# Surrogate-model predictions for real and hypothetical materials (not simulated directly)

Calculations on amorphous Si56Sr30Mg14 oxide with ML-DFT-HSE06 (remark: a learned potential made the glass) yield a predicted E_gap (incl. tail states) of 5.41 eV.